These calculated values have been blurred a little, so none is exact

monoclinic HfO2 [P21/c], Ca on Hf's site next to Ca on Hf's site by approximate HSE06 (remark: the host may rearrange around Ca_Hf–Ca_Hf(0); the host may rearrange around Ca_Hf–Ca_Hf(-1)) → 0/-1 ionization level above the VBM 1.6 eV
4H-SiC, nearest-neighbor pair of titanium in place of one silicon atom and substitutional chlorine on the carbon sublattice by approximate HSE06 → fixed-charge binding energy (q = +3) 1.01 eV
α-Al2O3, interstitial O atom paired with the Y_Al substitutional defect at nearest-neighbour distance by approximate HSE06 → binding energy in the neutral charge state 0.14 eV